Estimates, from a fitted model

# ML-estimated highest phonon frequency ω_max [cm^-1]; ML-estimated bulk modulus [GPa]; ML-estimated thermal conductivity [W/(m K)]; ML-estimated indentation hardness [GPa]
PrMnNbSe6 = 260, 56, 1.1, 2.2
WGa2 = 270, 160, 13, 5.9
Cu2As3O10 = 950, 48.0, 6.7, 4.6
K2B2W3CO15 = 1600, 51, 1.7, 5.0
BiSeCl = 230, 30.0, 1.0, 0.79
HMnO4 = 1800, 17.8, 3.3, 1.9
YbZnPO = 470, 106, 4.0, 7.0
LaCoGeO5 = 820, 134, 2.9, 7.7
SrH2O2 = 3900, 31.8, 8, 2.5
Mg(NaO)2 = 500, 75, 7.6, 3.7
SnS0.9O0.1 (Pnma) = 380, 34.3, 1.1, 0.8
Ga3SbAs2 = 260, 68, 12, 5.7
Ce3CuGaS7 = 390, 68, 1.2, 4.6
Sr1.6Pb0.4Fe0.97Te0.89O6 = 750, 145, 2.5, 7.4
CrAgP1.94As0.06S6 = 640, 29.0, 1.6, 1.9
Ga2Ir2O7 = 760, 246, 10, 14
DySeO4H = 1600, 57, 1.7, 3.3
Cs2Se3Br6Cl8 = 330, 10.7, 0.50, 0.64
Ba6Cs3P17 = 480, 27.1, 1.1, 2.9
CsAuCe2 = 120, 16.9, 4.0, 0.72
RbCa2O2 = 370, 47.6, 35, 2.3
In2Se2.54Te0.46 = 240, 24.9, 1.0, 1.7
K2Ni(WO4)2 = 960, 55, 2.0, 4.2
PtCrO2 = 720, 219, 120, 11